ML-r²SCAN+rVV10 predicts that a t-HfO2(001)/rhombohedral Cs2O(10-14) junction, lattice match 3 (remark: this method failed a lab check) has a work of separation of 0.89 J/m².
ML-r²SCAN gives V_Si× in Zr3SiC2 (space group No. 194) (under silicon-rich conditions) a formation energy of 1.81 eV.
ML-r²SCAN+rVV10 predicts that monolayer PdSe2 on TiTe2 has a unrelaxed work of separation of 0.27 J/m².
ML-r²SCAN gives a crystalline GaNb electrode on a-HfO2 (remark: a learned potential made the glass; this method failed a lab check) an effective work function of 3.93 eV.
ML-HSE06 predicts that NaYSiO4 (space group P21/c) has a static dielectric constant of 9.0.
ML-r²SCAN+rVV10 with HSE06 band edges predicts that C_Se in SrSe3 (space group No. 113) (defect formation energy minimized over growth conditions) (remark: further charges may be stable) has a formation energy with Fermi level in mid gap of 3.85 eV.
ML-r²SCAN+rVV10 with HSE06 band edges gives the monoclinic AlGa3N4(010) [wurtzite (11-20)]/tetragonal Ba4Sb2O(001) heterointerface a valence offset (film less substrate) of -2.15 eV.
ML-r²SCAN+rVV10 predicts that 1L-PdS2 supported on Bi(0001) has a unrelaxed work of separation of 0.35 J/m².